Predictions of a model fitted to DFT for known or invented materials.

Calculations on Y4BiPSe2 in P2/m, No. 10 with ML-r2SCAN+rVV10 yield a cohesive energy E_c including the spin-orbit interaction of 5.29 eV atom⁻¹. With ML-r2SCAN+U, we obtain for the copper indium iron oxide Cu6In3FeO12 in P321, No. 150 a spacing between the uppermost valence band and the next one of like spin of 0.001 eV. Calculations on the scandium gold aluminum silicide ScAuAl4Si2 in R-3m, No. 166 with ML-r2SCAN meta-GGA yield a Poisson ratio (ν) of 0.262. With ML-r2SCAN meta-GGA, we obtain for Li2FCl in P3m1 a crystal density of 1.96 g/cm3. With ML-r2SCAN meta-GGA, we obtain for a (101)-oriented surface of zirconium nickel boride ZrNiB2 in Pnma, No. 62 a tensile surface stress τ averaged over in-plane directions of 2.61 N/m. With ML-r2SCAN meta-GGA, we obtain for the Sr-In-Al compound Sr5In4Al in P4/mmm, No. 123 a reflectance at a wavelength of 450 nm of 58.5 %. With ML-r2SCAN meta-GGA, we obtain for Ta10V3Mo2Rh5C20 in Amm2, No. 38 a K/μ of 1.67. Calculations on the Zr-Co-Ag compound Zr4CoAg in P4/mcc, No. 124 with ML-r2SCAN meta-GGA yield a ρ_0λ product of 19.8 ×10⁻¹⁶ Ω m².